# Surrogate-model predictions for known or invented materials (not first-principles results)

At the ML-r²SCAN level, amorphous 36.5B$_2$O$_3$·54ZnO·9.5P$_2$O$_5$ (remark: a learned potential made the glass) shows a static relative permittivity of 6.7. According to ML-r2SCAN+rVV10, orthorhombic SrZnO$_2$(001)/rhombohedral TlErS$_2$(0001) (remark: this method failed a lab check) has a separation work of 0.5 J/m^2. At the ML-r²SCAN level, VPO5 (space group P212121) shows an optical dielectric constant calculated with r2SCAN of 4.4. At the ML-r2SCAN+rVV10 level, Ag(111) on NbSi2(11−21) (C40 structure) (remark: this method failed a lab check) shows an ideal work of separation (W$_{sep}$) of 2.2 J/m^2. At the ML-r²SCAN level, Er9CrGa24Cu4Rh24 (space group P4/mmm) (remark: 4f levels left out) shows a predicted E$_{gap}$ of 0.0 eV. At the ML-r2SCAN+U+rVV10 level, monoclinic SnNiV$_2$C$_2$O$_{12}$ (space group P2$_1$) shows a predicted E$_{gap}$ of 2.1 eV. At the ML-r2SCAN with HSE06's shift level, amorphous As30Si10Te18Se42 (remark: a learned potential made the glass; this method failed a lab check) shows a predicted optical gap E$_{opt}$ from Tauc extrapolation of 1.3 eV. At the ML-r2SCAN+rVV10 level, monoclinic BeNaCsCl$_4$ (space group P2$_1$/m) shows an effective hole mass of 2.2 m0.